Machine-learning estimates for real and hypothetical materials.

| crystal | space group | system | theory | remark | result |
|---|---|---|---|---|---|
| germanium diselenide (GeSe2) | P2_1/c | F-for-Se substitution | ML-HSE06 hybrid DFT | further charges may be stable | E_CBM - E(0/+1) 1.36 eV |
| Cs2SiSe2S | C2/m | - | ML-r2SCAN+rVV10 shifted to the HSE06 gap | - | long-wavelength Δn 0.138 |